ML estimates for real and hypothetical materials

ML-DFT (r2SCAN) run on monoclinic Zn4Ga4GeAsIr4 (space group No. 9) finished: interband contribution to ε_2 at 2 eV = 16.9
ML-DFT (r2SCAN) run on Ti3AlGaAu (space group P42/mnm) finished: elastic modulus = 178 GPa
ML-DFT (r2SCAN) run on orthorhombic Zn8Ba6Ge3N5 (space group No. 31) finished: stiffness coefficient c11 = 96 GPa
ML-r2SCAN+rVV10 run on orthorhombic Y4Te3S (space group No. 65) finished: crystal density = 5.87 g/cm^3
ML-r2SCAN+U run on triclinic Ni3SrC18Se6O52 (space group No. 1) finished: highest spin moment in any atom-centred sphere = 1.78 Bohr magnetons
ML-r2SCAN+rVV10 shifted to the HSE06 gap run on rhombohedral Bi2Ca3Sr2K2N2 (space group No. 160) finished: index of refraction along c at a wavelength of 589 nm = 3.27
ML-r2SCAN+U run on triclinic MnSn5P6O24 (space group No. 1) finished: stiffness coefficient c11 = 132 GPa
ML-r2SCAN+rVV10 run on LaHfP (space group P4/nmm) finished: minimum Drude plasma frequency over polarization directions = 2.05 eV